Estimates for ideal, clean interfaces

ScSe(100) deposited on Ba<sub>2</sub>ZrS<sub>4</sub>(001) by ML-r2SCAN+rVV10 (remark: this method failed a lab check: work of separation) => work of separation 0.69 J/m²
C2/m CoGe(001) on P4/nmm SnO(001) by ML-r2SCAN+rVV10 (remark: this method failed a lab check: work of separation) => work of separation 1.47 J/m²